Neural-network predictions for materials that may not exist (not first-principles results)

| crystal | space group | case | theory | remark | result |
|---|---|---|---|---|---|
| CaAl$_2$Si$_2$O$_8$ | P$\bar{1}$, #2 | N dopant on an O site ($\mathrm{N_{O}}$) | ML-r2SCAN with HSE06 band edges | further charges may be stable | E(0/-) - E$_{VBM}$ 3.28 eV |
| Ba$_2$YSn$_6$Pt$_4$Au$_2$ | P4/mmm, #123 | - | ML-PBEsol | - | room-temperature resistivity 26.5 micro-ohm cm |
| HfFeRh$_2$ (112) | I4/mmm, #139 | - | an ML model of the study of adsorption in HSE06 (starting from r2SCAN's structures) | - | energy of adsorption of CO from the Heyd–Scuseria–Ernzerhof (HSE06) functional -1.81 eV |
| GaTaNi$_8$Se$_3$O$_{15}$ | P$\bar{3}$m1, #164 | - | ML-r2SCAN+rVV10 | - | shear modulus 43.9 GPa |
| Cs$_2$K$_2$Ge$_2$Te$_7$ | I4$_1$, #80 | - | ML-r2SCAN+rVV10 | - | ΔH$_f$ -0.74 eV/atom |
| LiF(100) (Fm$\bar{3}$m)/BiOI(001) (P4/nmm) | - | - | ML-r2SCAN+rVV10 | this method failed a lab check | work of separation (WoS) 0.21 J m-2 |
| InP–In$_{0.4375}$Ga$_{0.5625}$As$_{0.8125}$P$_{0.125}$Sb$_{0.0625}$ heterointerface grown on GaAs(001) | - | - | ML-HSE06+SOC | this method failed a lab check | barrier height for electrons going from InP to In$_{0.4375}$Ga$_{0.5625}$As$_{0.8125}$P$_{0.125}$Sb$_{0.0625}$ -0.13 eV |
| amorphous gallium-germanium-silicon-selenium (10 at.% Ga, 25 at.% Ge, 35 at.% Si and 30 at.% Se) | - | - | an ML model of a learned potential | - | ρ 4.17 g/cm^3 |
| amorphous Hf95Lu5 oxide | - | - | ML-r²SCAN | a learned potential made the glass | ε(0) 19.0 |
| SrMg4Co | Cmcm | - | ML-r²SCAN | - | shear modulus 20.3 GPa |
| amorphous silver-antimony-tellurium (56 at.% Ag, 7 at.% Sb and 37 at.% Te) | - | - | ML-r2SCAN+rVV10 | a learned potential made the glass | Young's modulus E 37.0 GPa |
| TiPt3 on Si(111) | - | - | ML-r²SCAN | - | interface energy E$_{int}$ 0.00 J m-2 |